Throughout this document, values are a machine-learned model's estimates of what the named functional would produce, not calculations or measurements. Some random noise has been added.

According to ML-estimated r2SCAN, the energy of segregation (dopant at the optimal interface site minus dopant in the semiconductor) for interstitial Mo in the interfacial region of WGe2 (MoSi2 type)/Si(111) (remark: an idealized interface) equals about -1.50 eV.
ML-estimated r2SCAN predicts the dopant segregation energy (best interface site relative to the semiconductor interior, negative if the interface is preferred) for one B atom in an interstitial position at the amorphous Tm0.7Al0.3O0.91N0.39/SiGe3(001) interface (remark: an idealized interface; a learned potential made the glass) to be -3.4 eV.
For the relaxed separation work of SnO2(101) (rutile structure) coated with Re(0001), with N at a coverage of 2/3 ML at the boundary (remark: this method failed a lab check: a work of adhesion's change between two substrates), ML-estimated r2SCAN+rVV10 yields 1.1 J/m².
ML-estimated r2SCAN interfacial work of separation (both surfaces relaxed, impurity retained by the one that binds it more strongly) for an interface holding an amount of O equivalent to 1/3 ML between Ir(111) and OsB2(110) (ruthenium diboride structure) (remark: not checked against measurements): 1.2 J/m2.
Within the ML-estimated HSE06 approximation, the pair binding energy (energy of the isolated neutral defects minus that of the neutral pair) for the 1NN complex of Pd substituting for Ga with an interstitial Zr atom in GaSb takes the value 1.81 eV.
Our ML-estimated r2SCAN+rVV10 estimate of the separation energy per unit area (after relaxation, impurity kept on the side that minimizes the energy) for a layer of Pt(001) on a substrate of O-ended delafossite-type PdCoO2(0001) with an amount of O equivalent to 0.45 ML sandwiched between them (remark: this method has passed no lab check, and failed one on pairs that react) is 0.8 J/m2.
In this work, the neutral complex binding energy for one Zr atom adsorbed on the sheet directly beside one vanadium atom adsorbed on the sheet in monolayer MoTe2 at the ML-estimated HSE06 level is about 1.90 eV.
With the ML-estimated r2SCAN functional, the energy of segregation (dopant at the optimal interface site minus dopant in the semiconductor) for Ge on a host lattice site placed at the amorphous Si0.7Ge0.3O2-on-Si(001) interface (remark: an idealized interface; a learned potential made the glass) works out to 0.15 eV.
Estimated pairing energy (isolated neutral defects minus neutral pair, positive if bound) for substitutional Bi paired with the Li_i defect at nearest-neighbour distance in germanium (ML-estimated HSE06): about 0.4 eV.
The value we adopt for the ML-estimated r2SCAN+rVV10 relaxed separation work of Ti(0001) in contact with Al-ended Ti2AlC(0001) (211 MAX structure) across an interface containing an amount of N equivalent to 0.43 ML (remark: this method has passed no lab check, and failed one on pairs that react) is about 3.2 J/m².
Modelling one Bi atom in place of a host Si atom sitting between the amorphous Sc0.8Y0.2O1.5 film and the Si(001) surface (remark: an idealized interface; a learned potential made the glass) with ML-estimated r2SCAN, one finds that the dopant segregation energy (best interface site relative to the semiconductor interior, negative if the interface is preferred) is about -0.80 eV.
In the ML-estimated HSE06 description of the first-neighbour pair formed by interstitial Fe and the Ta_i defect in rhombohedral LaAlO3, the pair binding energy (neutral charge states, negative if unbound) is 1.23 eV.
ML-estimated HSE06 predicts the pair binding energy (energy of the isolated neutral defects minus that of the neutral pair) for Sb on the Zr sublattice and the Ni-on-Zr substitution in adjacent positions in the ZrO2 (P21/c) lattice to be 4.2 eV.
For the Fe_i defect and Fe at an interstitial site on neighbouring sites in silicon, the ML-estimated HSE06 binding energy (drop in energy from two distant neutral defects to one neutral pair) is 1.48 eV.
The entry for Pt(111) on Ni2B(101) (CuAl2 structure) with a sheet density of 1.0e15 H atoms per cm² between them (remark: not checked against measurements) records the ML-estimated r2SCAN relaxed separation work (lower of the values for leaving the impurity on the film or on the substrate) as 2.4 J/m2.
With exchange and correlation described by ML-estimated r2SCAN+rVV10, the work of separation (relaxed separated slabs minus the joined interface, per unit area, with the impurity on its preferred side) for the Pt(111)/Al2SiO5(101) (andalusite structure) junction incorporating Al at a dose of 5.3e14 cm^-2 (remark: this method failed a lab check: a work of adhesion's change between two substrates) is 1.6 J/m².
Note on the 1NN complex of substitutional Co on the Ge site with Cu on the Si sublattice in SiGe, ordered as zinc blende (the real alloy is random) (remark: all defects neutral): pairwise binding energy with ML-estimated HSE06 is about 0.7 eV.
We consider one S atom in place of a host Si atom sitting between the TaN (rock salt) film and the Si(111) surface (remark: an idealized interface), for which the ML-estimated r2SCAN segregation energy (final minus initial energy as the dopant leaves the semiconductor interior for the best interface site) is -0.8 eV.
